compound & functional & estimated energy gap of the second layer [eV] \\
\hline
GaAs$_{0.5}$P$_{0.5}$/GaP heterojunction on GaAs$_{0.75}$Sb$_{0.25}$(001) & ML-HSE06+SOC & 1.06 \\